Machine-learning estimates, not calculations

Formula	Space group	Case	Functional	Migration barrier [eV]
Si	Fd-3m	Cd migration by the vacancy mechanism, diamond-cubic, on Si's site, paired with a vacancy of Si, charge 0	ML-HSE06	1.97
zinc blende AlAs	F-43m	arsenic-vacancy-assisted migration of arsenic-site bromine, 1- charge state	ML-estimated r2SCAN	2.7